Estimates for ideal, clean interfaces

surrogate r2SCAN+rVV10 predicts that Pnma SrRuO₃(010) with a P6/mmm TaB₂(101̄1) overlayer has a work of interfacial separation of 2.99 J m-2.

surrogate r2SCAN+rVV10 gives F-43m InAs(111)A on P63mc CuI(0001)B a work of interfacial separation of 1.01 J m-2.

surrogate r2SCAN+rVV10 gives Pm3̄m SmRh(110) with a P4₁32 Nb₃Al₂C(110) overlayer a work of interfacial separation of 3.17 J m-2.

surrogate r2SCAN+rVV10 gives P21/m MoTe2(001) on C2/m TaTe2(20-1) a work of interfacial separation of 0.36 J m-2.

surrogate r2SCAN+rVV10 gives Fm3̄m NaI(110) with a P4̄m2 HgCdTe₂(001) [zincblende (100)] overlayer a work of interfacial separation of 0.26 J m-2.

surrogate r2SCAN+rVV10 gives Cmcm NbB(001) on C2/m Ni3Sn4(20-1) a work of interfacial separation of 3.19 J m-2.

surrogate r2SCAN+rVV10 gives Pm-3m LaZn(111) on R-3c ScBO3(10-11) (remark: this method failed a lab check: work of separation) a work of interfacial separation of 1.1 J m-2.

surrogate r2SCAN+rVV10 predicts that I4₁/amd YVO₄(100) with an I4/mcm KN₃(100) overlayer has a work of interfacial separation of 0.91 J m-2.

surrogate r2SCAN+rVV10 predicts that P4₂/mnm CrO₂(110) with a Pm3̄m ErMg(100) overlayer has a work of interfacial separation of 4.76 J m-2.

surrogate r2SCAN+rVV10 predicts that Cmce Ba2PdF6(100) on I4/mcm Ba3TiS5(001) has a work of interfacial separation of 1.16 J m-2.

surrogate r2SCAN+rVV10 predicts that C2/m TiO(001) with a Pm3̄m LiTl(100) overlayer has a work of interfacial separation of 1.65 J m-2.

surrogate r2SCAN+rVV10 gives Fm3̄m TaC(100) with a P4/nmm TaMoN(001) overlayer a work of interfacial separation of 3.91 J m-2.